Estimated by a model fitted to DFT

{"formula": "sinoite (disilicon dinitride oxide)", "case": "Ca_Si–F_O", "xc": "surrogate HSE06 hybrid DFT", "binding energy of the complex (Ca_Si^{2-} + F_O^{1+} -> (Ca_Si–F_O)^{1-}, > 0 is attractive) [eV]": 3.24}
{"formula": "indium phosphide", "case": "Sc_In–Cl_i", "xc": "ML-predicted HSE06 hybrid DFT", "binding energy of the complex (Fermi energy at the valence band edge, > 0 is attractive) [eV]": 0.39}
{"formula": "rutile TiO2", "sg": "P42/mnm", "case": "Si on O's site next to Sr on Ti's site", "xc": "ML-estimated HSE06 hybrid DFT", "binding energy of the complex (Si_O^{4+} + Sr_Ti^{2-} -> (Si_O–Sr_Ti)^{2+}, > 0 is attractive) [eV]": 0.9}
{"formula": "monoclinic HfO2", "sg": "P21/c", "case": "interstitial F next to interstitial N", "xc": "ML-estimated HSE06 hybrid DFT", "binding energy of the complex (Fermi energy at mid-gap, > 0 is attractive) [eV]": 0.41}
{"formula": "alpha-quartz silica", "sg": "P3_221", "case": "Li_Si–Sc_Si", "xc": "ML-predicted HSE06 hybrid DFT", "binding energy of the complex (neutral defects, > 0 is attractive) [eV]": 2.86}
{"formula": "CuAu-I ordered In0.5Ga0.5As", "case": "Ag_In–Ti_In, long-range-ordered alloy", "xc": "surrogate HSE06 hybrid DFT", "binding energy of the complex (Ag_In^{2-} + Ti_In^{1+} -> (Ag_In–Ti_In)^{1-}, > 0 is attractive) [eV]": 0.53}
{"formula": "HfZrO4", "sg": "Pc", "case": "Y on Hf's site next to a vacancy of Hf, an ordered alloy", "xc": "surrogate HSE06 hybrid DFT", "binding energy of the complex (neutral defects, > 0 is attractive) [eV]": 0.86}
{"formula": "gallium nitride", "case": "Hf_Ga–Li_i", "xc": "ML-estimated HSE06 hybrid DFT", "binding energy of the complex (Hf_Ga^{1+} + Li_i^{1+} -> (Hf_Ga–Li_i)^{2+}, > 0 is attractive) [eV]": -0.39}
{"formula": "β-Si3N4", "sg": "P63/m", "case": "Y on Si's site next to a vacancy of Si", "xc": "surrogate HSE06 hybrid DFT", "binding energy of the complex (Y_Si^{1-} + V_Si^{4-} -> (Y_Si–V_Si)^{5-}, > 0 is attractive) [eV]": -0.86}
{"formula": "IGZO", "sg": "P2/m", "case": "Si_Zn–H_i, long-range-ordered alloy", "xc": "ML-estimated HSE06 hybrid DFT", "binding energy of the complex (Si_Zn^{2+} + H_i^{1+} -> (Si_Zn–H_i)^{3+}, > 0 is attractive) [eV]": -0.52}
{"formula": "c-indium oxide", "case": "Be_In–Ca_In", "xc": "ML-HSE06 hybrid DFT", "binding energy of the complex (Be_In^{1+} + Ca_In^{1+} -> (Be_In–Ca_In)^{2+}, > 0 is attractive) [eV]": 1.06}
{"formula": "cuprite (cuprous oxide)", "case": "Nb_Cu–Zn_Cu", "xc": "estimated HSE06 hybrid DFT", "binding energy of the complex (Nb_Cu^{1+} + Zn_Cu^{0} -> (Nb_Cu–Zn_Cu)^{1+}, > 0 is attractive) [eV]": 0.6}